Machine-learning estimates, not calculations

{"compound": "Fd-3m SrPd2(111) on Pm-3m TmAu(111)", "method": "ML-r2SCAN+rVV10", "interfacial work of separation [J m-2]": 2.43}
{"compound": "α-W(100)/BaTe2(101) stack", "method": "ML-r2SCAN+rVV10", "remark": "this method failed a lab check: work of separation", "interfacial work of separation [J m-2]": 2.69}
{"compound": "I41/amd MoB(001) on I4/mcm Ta2Ni(211)", "method": "ML-r2SCAN+rVV10", "interfacial work of separation [J m-2]": 5.44}
{"compound": "Ce(001)/SiC(10−10) (4H type) interface", "method": "ML-r2SCAN+rVV10", "remark": "this method failed its lab check", "interfacial work of separation [J m-2]": 3.54}
{"compound": "Ni3Ge(111)/PdTe(0001) stack", "method": "ML-r2SCAN+rVV10", "interfacial work of separation [J m-2]": 2.44}
{"compound": "GaS(0001)/PdSe2(001) stack", "method": "ML-r2SCAN+rVV10", "interfacial work of separation [J m-2]": 0.27}
{"compound": "Zr2InN(0001)/YPd3(111) stack", "method": "ML-r2SCAN+rVV10", "interfacial work of separation [J m-2]": 3.72}
{"compound": "LiPb(11-20)/PbS(110) stack", "method": "ML-r2SCAN+rVV10", "remark": "this method failed a lab check: work of separation", "interfacial work of separation [J m-2]": 0.82}
{"compound": "P63/mcm Ti5Si3(0001) on I41/amd CaCrO4(100)", "method": "ML-r2SCAN+rVV10", "remark": "this method failed a lab check: work of separation", "interfacial work of separation [J m-2]": 3.33}
{"compound": "Pd(001) on LiYF4(112) (scheelite structure)", "method": "ML-r2SCAN+rVV10", "remark": "this method failed a lab check: a work of adhesion's change between two substrates", "interfacial work of separation [J m-2]": 0.54}
{"compound": "In(101)/rock salt-structured NaCl(110) interface", "method": "ML-r2SCAN+rVV10", "remark": "this method failed a lab check: a work of adhesion's change between two substrates", "interfacial work of separation [J m-2]": 0.34}
{"compound": "AuSn4(010)/BaNb4O6(001) stack", "method": "ML-r2SCAN+rVV10", "interfacial work of separation [J m-2]": 0.78}